Estimates, from a fitted model

# ML-estimated enthalpy of formation from the elements [eV per atom]; ML-estimated linear thermal expansion coefficient [ppm/K]; ML-estimated shear modulus [GPa]
Ge1 Rh3 -0.36, 11, 80
Bi1 Br4 Rb1 -1.18, 35, 5.8
Br6 Rb3 Tl1 (P21/c, monoclinic) -1.46, 38, 5.3
B1 Li9 N5 Na3 -0.56, 23, 28
MgHBr -1.07, 26, 15
Al3 Hf5 -0.37, 10, 69
YRu2 -0.26, 9, 43
Br1 F2 K1 O2 -1.14, 52, 9
Li3 O2 -1.89, 21, 59
Ga1 O3 Yb1 -3.05, 9, 90
Li3FeF6 (C2/c) -2.95, 22, 33
Br4 F6 S2 -1.04, 37, 4.3
Ba2 I1 N1 -1.33, 17, 17
As1 I1 O1 -0.77, 25, 12
Fe1 Rb2 S4 Sn1 -1.00, 21, 11
Hf1 O4 Sn1 -2.93, 3.6, 100
Au1 I15 Rb4 Te2 -0.71, 38, 5.7
Na2Zr3O7 (P21/m) -3.33, 11, 53
Ir3 Sn1 -0.17, 8, 100
Co1 Ge2 Mn1 O6 (C2/c, monoclinic) -1.86, 9, 52
NaRuO3 -1.37, 14, 59
Pt0.9409Ni0.0291S2 -0.37, 10, 37
F1 Ho1 Te1 -2.82, 13, 31
Zr0.76Ti0.24Zn2 -0.38, 14, 60
Cs2CuCl2.3Br1.7 -1.61, 29, 5.8
Br4 Na1 Tb1 -2.05, 27, 7.6
YTaS4 -1.59, 10, 26
FeH2SeO5 -1.13, 15, 25
Ge1 O4 W1 -1.97, 5.4, 90
Co1 Ni4 -0.03, 13, 90
Ce0.8Gd0.2O2 -3.79, 11, 80
Co2 Fe1 Zr1 -0.30, 9, 64